crystalline NbSr on amorphous HfO2 with 4.5 O/nm² between them was studied in ML-DFT-r2SCAN (remark: a learned potential made the glass), where its unrelaxed work of separation equals 2.96 J/m².
Within ML-DFT-r2SCAN, crystalline IrZrC2 on amorphous Al2O3 with 4.5 O/nm² between them (remark: a learned potential made the glass) is found to have a unrelaxed work of separation of 2.47 J/m².
NbCd on amorphous HfO2 was studied in ML-DFT-r2SCAN (remark: a learned potential made the glass), where its unrelaxed work of separation equals 0.87 J/m².
amorphous HfO₂ with a crystalline Ta₃Ba metal gate, interfacial oxygen 2 nm⁻² was studied in ML-DFT-r2SCAN (remark: a learned potential made the glass), where its unrelaxed work of separation equals 2.85 J/m².
Within ML-DFT-r2SCAN, amorphous ZrO₂ with a crystalline Cr₃V metal gate (remark: a learned potential made the glass) is found to have a unrelaxed work of separation of 3.63 J/m².
Within ML-DFT-r2SCAN, amorphous Al₂O₃ with an Y₃Nb metal gate (remark: a learned potential made the glass) is found to have a unrelaxed work of separation of 3.91 J/m².
Within ML-DFT-r2SCAN, amorphous SiO₂ with a MoNi metal gate (remark: a learned potential made the glass) is found to have a unrelaxed work of separation of 1.00 J/m².
Within ML-DFT-r2SCAN, amorphous Al₂O₃ with a crystalline Ta₃TiN₄ metal gate, interfacial oxygen 7 nm⁻² (remark: a learned potential made the glass) is found to have a unrelaxed work of separation of 3.86 J/m².
amorphous Al₂O₃ with a Bi₃Pt metal gate was studied in ML-DFT-r2SCAN (remark: a learned potential made the glass), where its unrelaxed work of separation equals 0.17 J/m².
Within ML-DFT-r2SCAN, amorphous ZrO₂ with an Ir₃W metal gate, interfacial oxygen 7 nm⁻² (remark: a learned potential made the glass) is found to have a unrelaxed work of separation of 2.50 J/m².
Within ML-DFT-r2SCAN, amorphous SiO₂ with a crystalline Zr₃TaC₄ metal gate (remark: a learned potential made the glass) is found to have a unrelaxed work of separation of 1.05 J/m².
Within ML-DFT-r2SCAN, amorphous HfO₂ with an Ir₃Zn metal gate (remark: a learned potential made the glass) is found to have a unrelaxed work of separation of 1.79 J/m².